compound  method  remark  result
In$_x$Ga$_{1-x}$As (x = 0.5)–In$_x$Al$_{1-x}$As (x = 0.6875) heterointerface on In$_{0.25}$Ga$_{0.75}$As(110)  ML-HSE06 with spin–orbit coupling  this method failed a lab check  electron barrier from the first layer into the second 0.24 eV
a-Al–Si–Te–O–N (25.2 at.% Al, 13.9 at.% Si, 2.9 at.% Te, 30.7 at.% O and 27.2 at.% N)  ML-r2SCAN+rVV10  a learned potential made the glass  density 3.32 g/cm³
a-AsSbSe (atomic ratio As:Sb:Se = 31:11:58)  an ML model of a learned potential  -  density 4.49 g/cm³
zirconium in gold at 800 K  ML-DFT (r2SCAN)  -  free energy of segregation to grain boundaries -0.18 eV